Surrogate-model predictions

| Compound | Theory | Remark | Work of separation per unit area [J/m^2] |
|---|---|---|---|
| hexagonal Y5Ge3(0001) with a TaN(10-10) (P-6m2) overlayer | surrogate r²SCAN+rVV10 | - | 1.93 |
| cubic AlAs(111)A with a hexagonal Ni3N(0001) overlayer | surrogate r²SCAN+rVV10 | this method failed a lab check: work of separation | 2.6 |
| P-31m CdAs2O6(10-11) on I-4 BAsO4(100) | surrogate r²SCAN+rVV10 | - | 0.29 |
| pyrite-type PtAs2(100) with a delafossite PtCoO2(0001) overlayer | surrogate r²SCAN+rVV10 | this method failed a lab check: work of separation | 4.04 |
| F-43m CuCl(111)A on F-43m GaP(111)A | surrogate r²SCAN+rVV10 | - | 1.05 |
| orthorhombic BaTiO3(100) with a tetragonal SrGa4(112) overlayer | surrogate r²SCAN+rVV10 | this method failed a lab check: work of separation | 1.07 |
| Pm-3m LaZn(110) on P4/mmm CuAu(001) | surrogate r²SCAN+rVV10 | - | 2.88 |
| triclinic Bi4O7(010) with a β′-TaRu(111) overlayer | surrogate r²SCAN+rVV10 | this method failed a lab check: work of separation | 3.95 |
| fcc Pt(110) with a cubic SrHg(100) overlayer | surrogate r²SCAN+rVV10 | - | 3.76 |
| tetragonal BaMoO4(101) with a β′-TaRu(101) overlayer | surrogate r²SCAN+rVV10 | this method failed a lab check: work of separation | 1.14 |
| tetragonal FeNi(101) with a tetragonal MnGa(001) overlayer | surrogate r²SCAN+rVV10 | - | 4.08 |
| rhombohedral RbLaO2(10-14) with an orthorhombic Ag2O3(010) overlayer | surrogate r²SCAN+rVV10 | - | 1.66 |